Machine-learning estimates, not calculations

When a hexagonal LiPd(0001)/tetragonal MnIr(110) junction is calculated with ML-predicted r2SCAN+rVV10, the work of separation is 3.72 J/m^2. We ran ML-predicted r2SCAN+rVV10 on an orthorhombic SrSn(010)/tetragonal SnO2(100) junction (remark: this method failed a lab check: work of separation) and found that its work of separation is 1.43 J/m^2. We ran ML-predicted r2SCAN+rVV10 on an orthorhombic CaH2(011)/trigonal La2O2S(01-11) junction and found that its work of separation is 0.81 J/m^2. We ran ML-predicted r2SCAN+rVV10 on a fcc Pd(110)/hexagonal Be(0001) junction and found that its work of separation is 4.2 J/m^2. We ran ML-predicted r2SCAN+rVV10 on a tetragonal BiOBr(001)/rhombohedral CaCN2(01-12) junction and found that its work of separation is 0.28 J/m^2. When a cubic HfW2(110)/orthorhombic YAlO3(100) junction is calculated with ML-predicted r2SCAN+rVV10 (remark: this method failed a lab check: work of separation), the work of separation is 2.51 J/m^2. When a body-centered tetragonal In(001)/hexagonal Co(10-10) junction is calculated with ML-predicted r2SCAN+rVV10, the work of separation is 2.33 J/m^2. We ran ML-predicted r2SCAN+rVV10 on a rhombohedral SrSn2As2(0001)/orthorhombic Ag2BaSnSe4(010) junction (remark: this method failed a lab check: work of separation) and found that its work of separation is 0.38 J/m^2. When a hexagonal PtSn(10-11)/trigonal Co2AlSi2(0001) junction is calculated with ML-predicted r2SCAN+rVV10, the work of separation is 2.74 J/m^2. When a hexagonal HfB2(0001)/zircon-type TaBO4(100) junction is calculated with ML-predicted r2SCAN+rVV10 (remark: this method failed a lab check: work of separation), the work of separation is 3.06 J/m^2. When a rhombohedral Pt2Te3(0001)/orthorhombic Pd7Se4(010) junction is calculated with ML-predicted r2SCAN+rVV10, the work of separation is 1.16 J/m^2. We ran ML-predicted r2SCAN+rVV10 on a cubic NiMnSb(110)/tetragonal LaOCl(001) junction (remark: this method failed a lab check: work of separation) and found that its work of separation is 0.43 J/m^2. When a hexagonal FeSn(10-10)/β′-TaRu(101) junction is calculated with ML-predicted r2SCAN+rVV10, the work of separation is 3.13 J/m^2. When a trigonal Ti6O(0001)/tetragonal FePt(001) junction is calculated with ML-predicted r2SCAN+rVV10, the work of separation is 5.72 J/m^2. When a perovskite LaLuO3(001)/cubic PbSe(110) junction is calculated with ML-predicted r2SCAN+rVV10, the work of separation is 1.06 J/m^2. We ran ML-predicted r2SCAN+rVV10 on a tetragonal Sr2Nb5O9(001)/hexagonal BaAgP(10-10) junction (remark: this method failed a lab check: work of separation) and found that its work of separation is 0.74 J/m^2.